Neural-network predictions:

1. monoclinic SrMo₂(PO₄)₃ in No. 9: ML-r²SCAN+U (remark: without LO-TO splitting) highest zone-center phonon 1197 cm⁻¹
2. triclinic EuAg₁₅BeAl₇B₈O₃₂ in No. 1: ML-DFT (r2SCAN) shear modulus 45.9 GPa
3. monoclinic NbO₄ in No. 12: ML-r²SCAN and r²SCAN+rVV10 electronic permittivity 3.90
4. Hf2Si on BAs(001): ML-DFT (r2SCAN) interface energy 1.00 J/m²